# Approximate values from a learned model for materials that may not exist (not simulated directly)

Zn solute in Rh at 750 K / ML-DFT-r2SCAN / free energy of solute segregation to grain boundaries -0.24 eV
monoclinic Mg(BF4)F (C2/c) / ML-r²SCAN+rVV10 / B0 37.9 GPa
orthorhombic Ca2MgO3 (Immm) / ML-DFT-r2SCAN / orientation-averaged linear expansion coefficient α(300 K) 13.1 10⁻⁶/K
4H-SiC–a-Bi2O3 interface / ML-r²SCAN with hybrid band edges (remark: a learned potential made the glass; this method failed a lab check) / conduction band discontinuity (Bi2O3 relative to 4H-SiC) -0.70 eV
orthorhombic Zr7Co7NiGe3Te7 (Pnma), (001) surface / ML-DFT-r2SCAN / work function 4.40 eV
Ra2PoSe4 (I4/mmm) / ML-DFT-r2SCAN / ΔEf -1.41 eV/atom
tetragonal BiAu4Zn2 (I4/mmm), (213) surface / ML-DFT-r2SCAN / work function 4.52 eV
triclinic MgHg3O4 (P-1) / ML-DFT-r2SCAN / high-frequency dielectric constant ε∞ (r2SCAN) 5.38
cubic BP(100) with a cubic BaSe(100) overlayer / ML-r²SCAN+rVV10 with HSE06 band edges / valence band discontinuity ΔEv (positive if higher in BaSe) -1.30 eV
rhombohedral In31GaO48 (R3) / ML-DFT-r2SCAN / predicted energy band gap 1.73 eV
monoclinic LiUNbO6 (P21/c) / ML-DFT-r2SCAN / effective mass of holes 4.4 m0
Mg(0001) on NaF(001) (rock salt structure) / ML-r²SCAN+rVV10 (remark: this method failed a lab check) / work of separation (WoS) 0.23 J/m²
orthorhombic Sr2MgHfS5 (Cmc21) / ML-DFT-r2SCAN / effective mass of holes 1.32 m0
amorphous silicon calcium boron lanthanum oxynitride (Ca/(Si+Ca+B+La) = 0.15, B/(Si+Ca+B+La) = 0.14, La/(Si+Ca+B+La) = 0.1, N/(N+O) = 0.28) / ML-DFT-r2SCAN (remark: a learned potential made the glass) / static dielectric constant 8.6
TiN(001)/berlinite-type GaPO4(01−12) interface / ML-r²SCAN+rVV10 with HSE06 band edges / Schottky barrier Φn 1.82 eV
face-centered cubic Al(111)/body-centered cubic W(110) / ML-r²SCAN+rVV10 (remark: this method failed a lab check) / work of interfacial separation 4.25 J/m²